| compound | method | remark | result |
|---|---|---|---|
| GaAs0.25P0.75/Si0.9375Ge0.0625 heterojunction grown on GaAs(110) | ML-HSE06 with spin–orbit coupling | this method failed a lab check | CBO (Si0.9375Ge0.0625 − GaAs0.25P0.75) -0.5 eV |
| Al0.75Ga0.25P/Al0.6875Ga0.3125As on GaAs(001) | ML-HSE06 with spin–orbit coupling | this method failed a lab check | CBO (Al0.6875Ga0.3125As − Al0.75Ga0.25P) 0.5 eV |
| GaP0.5Sb0.5/GaAs0.25Sb0.75 heterojunction grown on AlAs0.1875P0.8125(001) | ML-HSE06 with spin–orbit coupling | this method failed a lab check | CBO (GaAs0.25Sb0.75 − GaP0.5Sb0.5) -0.1 eV |
| Si0.9375Ge0.0625/Si0.75Ge0.15625Sn0.09375 heterojunction grown on Ge(001) | ML-HSE06 with spin–orbit coupling | this method failed a lab check | CBO (Si0.75Ge0.15625Sn0.09375 − Si0.9375Ge0.0625) 0.3 eV |
| In0.9375Ga0.0625P0.5Sb0.5/In0.25Al0.75As0.375Sb0.625 heterojunction grown on In0.625Al0.375As(001) | ML-HSE06 with spin–orbit coupling | this method failed a lab check | CBO (In0.25Al0.75As0.375Sb0.625 − In0.9375Ga0.0625P0.5Sb0.5) 0.7 eV |
| Al0.0625Ga0.9375As/Ge heterojunction grown on GaAs(001) | ML-HSE06 with spin–orbit coupling | this method failed a lab check | CBO (Ge − Al0.0625Ga0.9375As) 0.0 eV |
| GaAs0.375Sb0.625/ZnSe heterojunction grown on InP(001) | ML-HSE06 with spin–orbit coupling | this method failed a lab check | CBO (ZnSe − GaAs0.375Sb0.625) 0.0 eV |
| AlSb/In0.125Al0.125Ga0.75Sb heterojunction grown on InP(001) | ML-HSE06 with spin–orbit coupling | this method failed a lab check | CBO (In0.125Al0.125Ga0.75Sb − AlSb) 0.0 eV |
| In0.375Ga0.625As/In0.75Al0.125Ga0.125As0.3125P0.6875 on In0.6875Ga0.3125P(001) | ML-HSE06 with spin–orbit coupling | this method failed a lab check | CBO (In0.75Al0.125Ga0.125As0.3125P0.6875 − In0.375Ga0.625As) 0.3 eV |
| AlSb/In0.25Al0.375Ga0.375As0.1875Sb0.8125 heterojunction grown on In0.25Al0.75Sb(001) | ML-HSE06 with spin–orbit coupling | this method failed a lab check | CBO (In0.25Al0.375Ga0.375As0.1875Sb0.8125 − AlSb) -0.5 eV |
| GaAs0.75Sb0.25/GaP heterojunction grown on GaAs(001) | ML-HSE06 with spin–orbit coupling | this method failed a lab check | CBO (GaP − GaAs0.75Sb0.25) 0.0 eV |
| Al0.125Ga0.875As/Al0.4375Ga0.5625Sb heterojunction grown on Al0.0625Ga0.9375Sb(001) | ML-HSE06 with spin–orbit coupling | this method failed a lab check | CBO (Al0.4375Ga0.5625Sb − Al0.125Ga0.875As) 1.0 eV |
| InAs0.1875P0.8125/InP on In0.8125Ga0.1875P(110) | ML-HSE06 with spin–orbit coupling | this method failed a lab check | CBO (InP − InAs0.1875P0.8125) 0.1 eV |
| Al0.4375Ga0.5625As/Hg0.125Zn0.875S0.125Se0.875 on InAs(001) | ML-HSE06 with spin–orbit coupling | this method failed a lab check | CBO (Hg0.125Zn0.875S0.125Se0.875 − Al0.4375Ga0.5625As) -0.2 eV |
| In0.3125Ga0.6875Sb/In0.25Al0.0625Ga0.6875Sb heterojunction grown on InP(001) | ML-HSE06 with spin–orbit coupling | this method failed a lab check | CBO (In0.25Al0.0625Ga0.6875Sb − In0.3125Ga0.6875Sb) 0.1 eV |
| GaSb/In0.3125Al0.6875As0.5Sb0.5 on GaSb(001) | ML-HSE06 with spin–orbit coupling | this method failed a lab check | CBO (In0.3125Al0.6875As0.5Sb0.5 − GaSb) 0.2 eV |